Estimated by a model fitted to DFT

Calculations on Sn(101) covered by Nb₅Se₄(100) with surrogate r2SCAN+rVV10 yield a work of separation per unit area of 0.4 J/m².

With surrogate r2SCAN+rVV10, we obtain for Ba₅Nb₄O₁₅(0001) covered by WN(101̄0) (remark: this method failed a lab check: work of separation) a work of separation per unit area of 0.6 J/m².

With surrogate r2SCAN+rVV10, we obtain for R-3c LaCuO3(11-20) on Ia-3 Ho2O3(110) (remark: this method failed a lab check: work of separation) a work of separation per unit area of 1.8 J/m².

With surrogate r2SCAN+rVV10, we obtain for P63/mmc V2AlC(0001) on Fd-3m HfMo2(111) a work of separation per unit area of 5.4 J/m².

With surrogate r2SCAN+rVV10, we obtain for FeSi₂(110) covered by LaGa₂(0001) (remark: this method failed a lab check: work of separation) a work of separation per unit area of 2.7 J/m².

Calculations on TaSi₂(0001) covered by Pt₃Si(111̄) with surrogate r2SCAN+rVV10 yield a work of separation per unit area of 4 J/m².

With surrogate r2SCAN+rVV10, we obtain for Pnma Cr3C2(101) on C2/m Ni3Sn4(001) a work of separation per unit area of 3.2 J/m².

Calculations on ZrTe₂(0001) covered by Mo(110) with surrogate r2SCAN+rVV10 yield a work of separation per unit area of 1.6 J/m².

With surrogate r2SCAN+rVV10, we obtain for Ir(110) covered by Cu₃Al(100) a work of separation per unit area of 4.5 J/m².

Calculations on Sc₄C₃(110) covered by AlSb(110) with surrogate r2SCAN+rVV10 yield a work of separation per unit area of 1.7 J/m².

Calculations on LaRhO₃(001) covered by MgAl₂O₄(110) with surrogate r2SCAN+rVV10 yield a work of separation per unit area of 2.9 J/m².

With surrogate r2SCAN+rVV10, we obtain for Ca(111) on an anti-rutile-type Ti₂N(101) substrate (remark: this method has passed no lab check, and failed one on pairs that react) an interface separation energy of 1.8 J/m².

With surrogate r2SCAN+rVV10, we obtain for R32 Ni3Se2(10-11) on P63/mmc LaSeF(10-10) (remark: this method failed a lab check: work of separation) a work of separation per unit area of 0.6 J/m².

Calculations on NiSi₂(111) covered by Yb(111) with surrogate r2SCAN+rVV10 yield a work of separation per unit area of 2.9 J/m².

Calculations on P63/mmc C(0001) on Fddd InOF(011) with surrogate r2SCAN+rVV10 (remark: this method failed a lab check: work of separation) yield a work of separation per unit area of 0.3 J/m².

Calculations on TiO(201̄) covered by Hf₂Si(001) with surrogate r2SCAN+rVV10 yield a work of separation per unit area of 3.3 J/m².